Predictions of a model fitted to DFT for materials that may not exist

[ML-r2SCAN] amorphous Si47Sc39Sr10La4 oxide (remark: a learned potential made the glass): ΔE_form = -3.31 eV/atom
[ML-r2SCAN with HSE06 band edges] Nb₂SiO₇ [P4/mbm], C on the O site (CO) (remark: further charges may be stable): acceptor level (0/−1) above Ev = 2.64 eV
[ML-r2SCAN with HSE06's shift] Si₀.₅₁La₀.₂₉Ti₀.₁₂Hf₀.₀₈O₁.₈₆ glass (remark: a learned potential made the glass; this method failed a lab check): estimated Eg (Tauc) = 4.65 eV
[ML-r2SCAN] RhAg₂Zn₅ [I4/mmm]: shear modulus = 40.5 GPa
[ML-r2SCAN] Y₃Pt₄Sn₄ [Immm]: bulk modulus = 115 GPa
[ML-r2SCAN+U] VInFeCuGeO₈ [P1]: formation energy = -1.80 eV/atom
[ML-HSE06 with spin-orbit coupling where it matters] Be₄ZnHg₃Te₈ [R3]: CBM effective mass = 0.246 m0
[ML-HSE06] S₀.₇₁Se₀.₁₂Si₀.₀₉As₀.₀₈ glass (remark: a learned potential made the glass): estimated bandgap without tail states = 2.97 eV
[ML-r2SCAN] Ca₃Be₃V₂Zn₄Ni₃ [R3̄m]: shear modulus = 39.9 GPa
[an ML model of the study of a defect (r2SCAN, against HSE06's band edges)] PdHf₂S₄ [C2/m], H interstitial (Hᵢ) (remark: further charges may be stable): formation energy of the defect with the Fermi level at mid-gap, under growth conditions that favour it = 1.26 eV
[ML-r2SCAN] La₂CuGe [P2₁/m]: formation energy = -0.56 eV/atom
[ML-r2SCAN with HSE06 band edges] CsLi₄TaO₅ [P1̄], Cs vacancy defect (VCs) (remark: further charges may be stable): acceptor level (0/−1) above Ev = 1.20 eV
[ML-HSE06] CuMg₂GaTe₄ [I4̄2m]: estimated electronic band gap = 1.95 eV
[ML-PBEsol+U] La₇ScSi₄O₁₇ [R3m] (remark: without LO-TO splitting): top zone-centre optical mode = 909 cm⁻¹
[ML-r2SCAN+rVV10] amorphous Nb88Ta12 oxide (remark: a learned potential made the glass): per-atom formation energy = -2.86 eV/atom
[ML-r2SCAN+rVV10 with HSE06 band edges] FePd(001)/BP(111)B interface (remark: this method failed a lab check): electron Schottky barrier = 1.11 eV
[ML-r2SCAN+rVV10] Li₇MgSi₈O₇N₉ [P1]: CBM effective mass = 0.58 m0
[ML-r2SCAN] HfTi₁₅NbIr₃ [Cmmm], (131) facet: E_surf = 2.11 J m-2
[ML-HSE06] Sr₉Si₃Ge₃P₁₆ [Pnma]: estimated electronic band gap = 1.43 eV
[ML-r2SCAN] SbO(PO4) [I-4m2]: estimated electronic band gap = 3.13 eV
[ML-HSE06] CsKWO₄ [I4̄]: estimated electronic band gap = 6.22 eV
[ML-r2SCAN+rVV10 with HSE06 band edges] Ge₂ON₂(100)/TiO₂(112) [I4₁/amd] stack, coincidence cell 3: valence-band offset (film minus the substrate) = 0.38 eV
[ML-r2SCAN] Si₀.₇₃La₀.₂₂Sc₀.₀₅O₁.₈₆ glass (remark: a learned potential made the glass): ΔE_form = -3.13 eV/atom
[ML-r2SCAN] Ru₆AlSi₅ [Immm]: estimated electronic band gap = 0.00 eV
[ML-HSE06] LiGeSeS [P2₁/c], In on the Ge site (InGe) (remark: further charges may be stable): donor level (+1/0) above Ev = 0.60 eV
[ML-HSE06] BaAcMgAsO₆ [P4₂/mmc]: estimated electronic band gap = 4.35 eV
[ML-r2SCAN] YScCu₂As₄ [P4mm]: ωp = 5.26 eV
[ML-r2SCAN] Tc₂Ge [I4/mmm]: electron-phonon resistivity at 300 K = 21.3 micro-ohm cm
[ML-r2SCAN+rVV10] AlN(101̄0)/IrO₂(100) (remark: this method failed a lab check): work of separation = 2.84 J m-2
[ML-r2SCAN] Ti₃VO [Cmcm]: shear modulus = 83 GPa
[ML-r2SCAN] TiAlPt₂ [I4/mmm], (112) facet: work function φ = 4.51 eV
[ML-r2SCAN+rVV10] La₀.₅₃Hf₀.₄₇O₁.₇₃ glass (remark: a learned potential made the glass): per-atom formation energy = -3.76 eV/atom